A fitted model's guesses for real and hypothetical materials:

MnIr3Sb2(AsO4)6 (space group P1) by ML-DFT-HSE06 => estimated bandgap 0.91 eV